trigonal Sr2Zn2Se2PoS (P3m1) by ML-r2SCAN meta-GGA -> maximum effective transverse piezoelectric stress constant of a clamped thin film 0.241 C/m2